{"formula": "orthorhombic CoH₈Li₅", "sg": "Cmmm, no. 65", "xc": "ML-r²SCAN", "conduction-band effective mass [m₀]": 0.77}
{"formula": "RbTl(SeO4)2", "sg": "R-3", "xc": "ML-r²SCAN", "conduction-band effective mass [m₀]": 0.68}
{"formula": "monoclinic C₄Ga₄Si", "sg": "Cm, no. 8", "xc": "ML-r2SCAN, without spin-orbit coupling, over all directions", "conduction-band effective mass [m₀]": 0.31}
{"formula": "hexagonal H₁₅C₁₃S₂NO₂", "sg": "P6₃/mmc, no. 194", "xc": "ML-r2SCAN+rVV10", "conduction-band effective mass [m₀]": 4.2}
{"formula": "InMgFO6", "sg": "P-31c", "xc": "ML-r2SCAN+U", "conduction-band effective mass [m₀]": 1.24}
{"formula": "triclinic Ag₉HfS₂₈Ta₆Tl₁₃", "sg": "P1̄, no. 2", "xc": "ML-r2SCAN+rVV10", "conduction-band effective mass [m₀]": 1.56}
{"formula": "trigonal CsLiO₂Zn", "sg": "P3₁, no. 144", "xc": "ML-r²SCAN", "conduction-band effective mass [m₀]": 0.38}
{"formula": "monoclinic Ac₂MnO₆Zn", "sg": "C2/m, no. 12", "xc": "ML-r2SCAN+U", "conduction-band effective mass [m₀]": 0.91}
{"formula": "orthorhombic Mg₃Mo₄Ni₂₁O₃₂", "sg": "Pba2, no. 32", "xc": "ML-r2SCAN+U", "conduction-band effective mass [m₀]": 6.7}
{"formula": "triclinic C₁₅I₁₆N₄O₄", "sg": "P1̄, no. 2", "xc": "ML-r2SCAN+rVV10", "conduction-band effective mass [m₀]": 4.0}
{"formula": "orthorhombic CsCuO₄V", "sg": "Pna2₁, no. 33", "xc": "ML-r2SCAN+U", "conduction-band effective mass [m₀]": 17.8}
{"formula": "tetragonal CaClFeO₃Sr", "sg": "P4/nmm, no. 129", "xc": "ML-r²SCAN", "conduction-band effective mass [m₀]": 21.8}
{"formula": "monoclinic Cs₃CuO₃", "sg": "P2₁/c, no. 14", "xc": "ML-r2SCAN+U", "conduction-band effective mass [m₀]": 11.7}
{"formula": "trigonal F₁₂Ir₂RuTe", "sg": "P31m, no. 157", "xc": "ML-r²SCAN", "conduction-band effective mass [m₀]": 13.8}
{"formula": "hexagonal trilithium nitride (Li₃N)", "sg": "P6₃/mmc, no. 194", "xc": "ML-r²SCAN", "conduction-band effective mass [m₀]": 0.37}
{"formula": "rhombohedral Cd₂MnO₆Pa", "sg": "R3̄, no. 148", "xc": "ML-r2SCAN+U", "conduction-band effective mass [m₀]": 1.81}
{"formula": "orthorhombic F₅LiNa₄", "sg": "Immm, no. 71", "xc": "ML-r²SCAN", "conduction-band effective mass [m₀]": 0.60}
{"formula": "rhombohedral B₂BaO₆RbY", "sg": "R3m, no. 160", "xc": "ML-r²SCAN", "conduction-band effective mass [m₀]": 0.58}
{"formula": "monoclinic AlLiN₈Si₃W₂", "sg": "Pm, no. 6", "case": "carriers: electrons", "xc": "ML-HSE06 with spin-orbit coupling where it matters, over all directions", "conduction-band effective mass [m₀]": 0.77}
{"formula": "orthorhombic niobium(V) fluoride (NbF₅)", "sg": "Pnma, no. 62", "xc": "ML-r2SCAN+rVV10", "conduction-band effective mass [m₀]": 7.7}
{"formula": "rhombohedral Cl₈K₃Na₃Sr", "sg": "R3̄m, no. 166", "xc": "ML-r2SCAN+rVV10", "conduction-band effective mass [m₀]": 0.47}
{"formula": "trigonal barium dihydroxide (Ba(OH)₂)", "sg": "P3̄m1, no. 164", "xc": "ML-r2SCAN+rVV10", "conduction-band effective mass [m₀]": 0.50}
{"formula": "rhombohedral AlNd₃S₉Si₂", "sg": "R3̄, no. 148", "xc": "ML-r²SCAN", "conduction-band effective mass [m₀]": 1.18}
{"formula": "B4As3P", "sg": "Pmn21", "xc": "ML-r2SCAN+rVV10", "conduction-band effective mass [m₀]": 0.38}